Properties predicted by machine learning for materials that may not exist (not calculations):

At the ML-DFT-r2SCAN level, LiGa2PS2 (Cmc21) shows an average LTC at 300 K excluding isotope scattering, from r2SCAN Boltzmann transport calculations of 20.6 W/m·K.

According to ML-r2SCAN+rVV10, NdSb3Te6 (P21/m) (at 300 K) has a lattice thermal conductivity without isotope scattering of 0.87 W/m·K.

According to ML-DFT-r2SCAN, ZnGaAsS (R3m) has an average LTC at 300 K excluding isotope scattering, from r2SCAN Boltzmann transport calculations of 21.1 W/m·K.

At the ML-r2SCAN+rVV10 level, Er2AgHS4 (P1) (temperature: 300) shows an average LTC at 300 K excluding isotope scattering, from r2SCAN Boltzmann transport calculations of 1.22 W/m·K.

At the ML-r2SCAN+rVV10 level, GeSiSe3 (R-3) (temperature: 300) shows an average LTC at 300 K excluding isotope scattering, from r2SCAN Boltzmann transport calculations of 2.21 W/m·K.

At the ML-DFT-r2SCAN level, BaW2TeO9 (P21) shows an average LTC at 300 K excluding isotope scattering, from r2SCAN Boltzmann transport calculations of 1.16 W/m·K.

According to ML-r2SCAN+rVV10, La2Mg8ZnAs8 (I41/acd) (at 300 K) has a lattice thermal conductivity without isotope scattering of 1.52 W/m·K.

According to ML-DFT-r2SCAN, CsInMgO3 (Pna21) (at 300 K) has a lattice thermal conductivity without isotope scattering of 1.99 W/m·K.

At the ML-r2SCAN+D4 level, Ba8CS6 (Fm-3m) shows an average LTC at 300 K excluding isotope scattering, from r2SCAN Boltzmann transport calculations of 1.89 W/m·K.

At the ML-r2SCAN+rVV10 level, Fr3PaSb4Se4O6 (P21/c) (temperature: 300) shows an average LTC at 300 K excluding isotope scattering, from r2SCAN Boltzmann transport calculations of 0.54 W/m·K.

According to ML-r2SCAN+rVV10, Al8Ge3Te3P9 (P2) has an average LTC at 300 K excluding isotope scattering, from r2SCAN Boltzmann transport calculations of 12.8 W/m·K.

At the ML-r2SCAN+rVV10 level, ordered Na0.25Li0.75Sm2YTe5 (P1) shows an average LTC at 300 K excluding isotope scattering, from r2SCAN Boltzmann transport calculations of 1.24 W/m·K.

At the ML-r2SCAN+rVV10 level, YMg2Sc2InSe8 (P21) (at 300 K) shows a lattice thermal conductivity without isotope scattering of 2.28 W/m·K.

According to ML-DFT-r2SCAN, Li4GaSbSeS4 (Cc) (at 300 K) has a lattice thermal conductivity without isotope scattering of 2.81 W/m·K.

At the ML-DFT-r2SCAN level, Cs2Pd3S4 (Fddd) (at 300 K) shows a lattice thermal conductivity without isotope scattering of 2.42 W/m·K.

At the ML-DFT-r2SCAN level, CdSn7Nb8O28 (C2) (temperature: 300) shows an average LTC at 300 K excluding isotope scattering, from r2SCAN Boltzmann transport calculations of 1.02 W/m·K.